Estimates from a network trained on simulations for possibly hypothetical materials (not simulated directly).

a-Zr0.9Y0.1O1.95 deposited on 4H-SiC by ML-r²SCAN with hybrid band edges (remark: a learned potential made the glass; this method failed a lab check) → electron barrier 0.29 eV
amorphous Sc0.6Ga0.4O1.5 on Si by ML-r²SCAN with hybrid band edges (remark: a learned potential made the glass; this method failed a lab check) → electron barrier 0.97 eV
a-Zr0.8Y0.2O1.9 deposited on InP by ML-r²SCAN with hybrid band edges (remark: a learned potential made the glass; this method failed a lab check) → electron barrier 2.19 eV
a-Y0.7Nb0.3O1.8 deposited on InGaSb2 by ML-r²SCAN with hybrid band edges (remark: a learned potential made the glass; this method failed a lab check) → electron barrier 2.34 eV